Machine-learning estimates (not calculations):

With ML-r2SCAN+rVV10 shifted to the HSE06 gap, we obtain for Sr(SH)Cl in P6₃mc a refractive index at 589 nm for light polarized along c of 1.8.